1. BaWO4 (001)/Os (0001) interface: ML-r²SCAN+rVV10 with HSE06 band edges electron injection barrier 2.21 eV
2. La3AlBr3 [I4132]: ML-HSE06 predicted band gap 0.00 eV
3. ZrO2–Ir3Y interface: ML-r²SCAN (remark: a learned potential made the glass) unrelaxed work of adhesion 3.19 J/m²
4. HfLaAu [I4mm]: ML-r²SCAN E_form -0.44 eV/atom
5. C [P63/mmc], dilute As solute: ML-r²SCAN+rVV10 solution enthalpy referenced to the pure solute element 6.08 eV
6. W3Au2N2 [P6_3/mmc, no. 194]: ML-r²SCAN, quasi-harmonic to first order mean linear thermal expansion coefficient at 300 K from r2SCAN 7.3 ×10⁻⁶ K⁻¹
7. LaAlO3/LaAl0.25Lu0.75O3 on Sr0.5Ca0.5HfO3(001): an ML model of a dielectric-dependent hybrid + spin-orbit coupling (remark: this method failed a lab check) valence band discontinuity ΔEv (positive if higher in the first layer) -0.30 eV
8. Ba2GeS4 [P2_1/m, no. 11], point defect Ge_i: ML-r²SCAN+rVV10 with HSE06 band edges (remark: further charges may be stable) E(−/0) - E_VBM 2.38 eV
9. La8RuRh2Pt [P2/m]: ML-HSE06 predicted band gap 0.00 eV
10. Pb3Y4F18 [P-42_1c, no. 114]: ML-r²SCAN0 electronic contribution to the dielectric constant 2.59
11. Mg8Cu16Si7GeTe32 [P2_1/c, no. 14]: ML-r²SCAN+rVV10 conduction-band effective mass 0.64 m₀
12. Na2As2S7 [C2/c, no. 15]: ML-r²SCAN conduction-band effective mass 1.38 m₀
13. 1L-GaTe in contact with graphite: ML-r²SCAN+rVV10 with HSE06 band edges (remark: this method failed a lab check) electron injection barrier 1.05 eV
14. Rh2AsTe [P4mm, no. 99]: ML-r²SCAN+rVV10 predicted band gap 0.00 eV
15. Y2MoO7 [Immm]: ML-r²SCAN r2SCAN-calculated ε_inf 4.00
16. BaB2Se4 [I4/m, no. 87], neutral point defect V_Ba, at the Ba-rich extreme: ML-r²SCAN formation energy 6.88 eV
17. La7Bi8O24 [P1, no. 1]: ML-r²SCAN+U E_form -2.40 eV/atom
18. SrCaAg2F6 [P2_1/c, no. 14]: ML-r²SCAN E_form -2.92 eV/atom
19. LaAlO3 (11−20)/Hf (0001) interface: ML-r²SCAN+rVV10 with HSE06 band edges electron injection barrier 0.96 eV
20. AgCd2GaO4 [I-42m, no. 121]: ML-HSE06 predicted band gap 0.87 eV
21. Ca3RuCu2 [P-1, no. 2]: ML-r²SCAN E_form -0.02 eV/atom
22. Ru [Fm-3m], dilute Ir solute: ML-r²SCAN solution enthalpy referenced to the pure solute element -0.01 eV
23. Sr2MgGe3F18 [Fm-3m], F vacancy, in the growth that favours it most: ML-r²SCAN with HSE06 band edges (remark: further charges may be stable) formation energy with the Fermi level at midgap 0.75 eV
24. Al2Ag [P4_2/mcm, no. 132]: ML-r²SCAN E_form 0.03 eV/atom
25. 2L-GeC2OH2Br: ML-r²SCAN+rVV10 (remark: this method failed a lab check) separation energy per unit area 0.216 J/m²
26. orthorhombic inverse perovskite Sr3SiO, point defect Cl_O: ML-HSE06 (remark: further charges may be stable) E(0/+) - E_VBM 0.64 eV
27. KNbO3/K0.5Ag0.5NbO3 on Ba0.5Pb0.5TiO3(001): an ML model of a dielectric-dependent hybrid + spin-orbit coupling (remark: this method failed a lab check) conduction band discontinuity ΔEc (positive if higher in the second layer) 0.08 eV
28. RbSnICl2 [Pbcn, no. 60]: ML-r²SCAN and r²SCAN+rVV10 static dielectric constant ε0 15.6
29. LiAcAl7O14H5 [R3m, no. 160]: ML-HSE06 predicted band gap 6.25 eV
30. Ga72Si28 metallic glass: an ML model of a learned potential ρ 4.41 g/cm^3
31. CrTc [P4/nmm], (001) surface: ML-PBEsol surface formation energy 3.03 J/m²
32. Sr2SiO4 [Pnma, no. 62], (001) surface plane: ML-r²SCAN ionisation energy 4.43 eV